Learned estimates of DFT results for real and hypothetical materials:

Compound; Theory; Remark; Electron Schottky barrier [eV]
TaNi2/Si (111) interface, with interfacial P; ML-r²SCAN with HSE06 band edges; this method failed a lab check; 0.5
Er/c-BN (110) interface; ML-r²SCAN with HSE06 band edges; "this method failed a lab check; 4f levels left out"; 3.1
Lu/6H-SiC (0001) interface; ML-r²SCAN with HSE06 band edges; this method failed a lab check; 1.1
ScIn3/O-terminated diamond (110) interface; ML-r²SCAN with HSE06 band edges; this method failed a lab check; 3.7
Pt3Si/AlN (0001) interface; ML-r²SCAN with HSE06 band edges; this method failed a lab check; 3.2
TaN/Ge (111) interface; ML-r²SCAN with HSE06 band edges; this method failed a lab check; 0.7
YIr2/Ge (111) interface; ML-r²SCAN with HSE06 band edges; this method failed a lab check; 0.5
Sr on AlN(10-10); ML-r²SCAN with HSE06 band edges; this method failed a lab check; 2.5
ErPt2/β-Ga2O3 (010) interface; ML-r²SCAN with HSE06 band edges; "this method failed a lab check; 4f levels left out"; 0.3
MgB2/F-terminated diamond (100) interface; ML-r²SCAN with HSE06 band edges; this method failed a lab check; 1.0
PdCu3/GaAs (100) interface; ML-r²SCAN with HSE06 band edges; this method failed a lab check; 0.7
Zr3In/N-terminated diamond (100) interface; ML-r²SCAN with HSE06 band edges; this method failed a lab check; 3.5
TiZn3/InAlP2 (110) interface; ML-r²SCAN with HSE06 band edges; this method failed a lab check; 1.0
NbIr on AlN(000-1); ML-r²SCAN with HSE06 band edges; this method failed a lab check; 2.2
Ca5Ag3/Si (100) interface, with interfacial C; ML-r²SCAN with HSE06 band edges; this method failed a lab check; 0.3
InBi on InGaP2(001); ML-r²SCAN with HSE06 band edges; this method failed a lab check; 1.1
RhGa/H-terminated diamond (100) interface; ML-r²SCAN with HSE06 band edges; this method failed a lab check; 4.9
YCu2/Si (100) interface; ML-r²SCAN with HSE06 band edges; this method failed a lab check; 0.2
TaPt3/AlN (000-1) interface; ML-r²SCAN with HSE06 band edges; this method failed a lab check; 2.6
Au2Pb on 6H-SiC(000-1); ML-r²SCAN with HSE06 band edges; this method failed a lab check; 1.2
ScIr2/Ge (111) interface; ML-r²SCAN with HSE06 band edges; this method failed a lab check; 0.5
Y3Au2 on Cd2SeTe(001); ML-r²SCAN with HSE06 band edges; this method failed a lab check; -0.3
Au3Cu/AlGaN2 (0001) interface; ML-r²SCAN with HSE06 band edges; this method failed a lab check; 1.7
ZrCr2 on AlSb(001); ML-r²SCAN with HSE06 band edges; this method failed a lab check; 0.9
Mo3Ga/β-Ga2O3 (100) interface; ML-r²SCAN with HSE06 band edges; this method failed a lab check; 0.4
Hf5Ge3/InAlAs2 (001) interface; ML-r²SCAN with HSE06 band edges; this method failed a lab check; 0.6
RuZn3/AlGaAs2 (110) interface; ML-r²SCAN with HSE06 band edges; this method failed a lab check; 0.9
YNi5/c-BN (001) interface; ML-r²SCAN with HSE06 band edges; this method failed a lab check; 3.7
TiCu/GaN (10-10) interface; ML-r²SCAN with HSE06 band edges; this method failed a lab check; 0.6
Au5Sn/α-Ga2O3 (0001) interface; ML-r²SCAN with HSE06 band edges; this method failed a lab check; 1.6
Ti3SiC2/Ge (111) interface; ML-r²SCAN with HSE06 band edges; this method failed a lab check; 0.5
Ti3Au/Si (100) interface; ML-r²SCAN with HSE06 band edges; this method failed a lab check; 0.3